monoclinic K2Ga2As3 (space group P21/c)
functional: ML-r²SCAN+rVV10 shifted to the HSE06 gap
predicted energy difference ΔE (absorption onset minus band gap): 0.19 eV

orthorhombic Li2HgBr4 (space group Cmmm)
functional: ML-r²SCAN shifted to the HSE06 gap+SOC
predicted energy difference ΔE (absorption onset minus band gap): 0.40 eV

monoclinic KUI5 (space group C2/c)
functional: ML-r²SCAN+U shifted to the HSE06 gap
predicted energy difference ΔE (absorption onset minus band gap): 0.15 eV

trigonal SrGeV2O8 (space group P-3)
functional: ML-r²SCAN shifted to the HSE06 gap
predicted energy difference ΔE (absorption onset minus band gap): 0.13 eV

orthorhombic BaCrB3O7 (space group Cmme)
functional: ML-r²SCAN+U shifted to the HSE06 gap
predicted energy difference ΔE (absorption onset minus band gap): 0.40 eV

tetragonal Li2UPuO8 (space group I-4)
functional: ML-r²SCAN+U shifted to the HSE06 gap
predicted energy difference ΔE (absorption onset minus band gap): 0.12 eV

hexagonal Sr3AlN3 (space group P63/m)
functional: ML-r²SCAN shifted to the HSE06 gap
predicted energy difference ΔE (absorption onset minus band gap): 0.44 eV

Zn2Fe(HP2O7)(P2O7) (space group P1)
functional: ML-r²SCAN+U shifted to the HSE06 gap
predicted energy difference ΔE (absorption onset minus band gap): 0.06 eV

tetragonal RbH2PSe4 (space group I-42d)
functional: ML-r²SCAN shifted to the HSE06 gap
predicted energy difference ΔE (absorption onset minus band gap): 0.31 eV

monoclinic NaGeB5O9 (space group P21/c)
functional: ML-r²SCAN shifted to the HSE06 gap
predicted energy difference ΔE (absorption onset minus band gap): 0.07 eV

monoclinic KSc(NH2)4 (space group C2/c)
functional: ML-r²SCAN shifted to the HSE06 gap
predicted energy difference ΔE (absorption onset minus band gap): 0.15 eV

orthorhombic GeRuTe (space group Pmn21)
functional: ML-r²SCAN shifted to the HSE06 gap
predicted energy difference ΔE (absorption onset minus band gap): 0.44 eV

monoclinic LiHoW2O8 (space group P2/c)
functional: ML-r²SCAN shifted to the HSE06 gap
remark: 4f levels left out
predicted energy difference ΔE (absorption onset minus band gap): 0.15 eV

orthorhombic MnTi4O10 (space group Pmm2)
functional: ML-r²SCAN+U shifted to the HSE06 gap
predicted energy difference ΔE (absorption onset minus band gap): 0.40 eV

Ba(VF6)(InF4) (space group Cmce)
functional: ML-r²SCAN shifted to the HSE06 gap
predicted energy difference ΔE (absorption onset minus band gap): 0.08 eV

triclinic C13H13ClO3S (space group P-1)
functional: ML-r²SCAN+rVV10 shifted to the HSE06 gap
predicted energy difference ΔE (absorption onset minus band gap): 0.05 eV

rhombohedral Li8HfO6 (space group R-3)
functional: ML-r²SCAN shifted to the HSE06 gap
predicted energy difference ΔE (absorption onset minus band gap): 0.21 eV

monoclinic LaCuTe2 (space group P21/c)
functional: ML-r²SCAN+rVV10 shifted to the HSE06 gap
predicted energy difference ΔE (absorption onset minus band gap): 0.20 eV

rhombohedral TeS2 (space group R-3m)
functional: ML-r²SCAN+rVV10 shifted to the HSE06 gap
predicted energy difference ΔE (absorption onset minus band gap): 0.48 eV

orthorhombic Fr2H2P2O7 (space group Fddd)
functional: ML-r²SCAN shifted to the HSE06 gap
predicted energy difference ΔE (absorption onset minus band gap): 1.10 eV

orthorhombic Na2MgTe2 (space group Ibam)
functional: ML-r²SCAN shifted to the HSE06 gap
predicted energy difference ΔE (absorption onset minus band gap): 0.13 eV

orthorhombic Cs2LiP (space group Cmcm)
functional: ML-r²SCAN+rVV10 shifted to the HSE06 gap
predicted energy difference ΔE (absorption onset minus band gap): 0.35 eV

tetragonal NaLiGa2Te4 (space group I-4)
functional: ML-r²SCAN+rVV10 shifted to the HSE06 gap
predicted energy difference ΔE (absorption onset minus band gap): 0.17 eV

rhombohedral Tl4CePu3S8 (space group R-3m)
functional: ML-r²SCAN+rVV10 shifted to the HSE06 gap
predicted energy difference ΔE (absorption onset minus band gap): 0.24 eV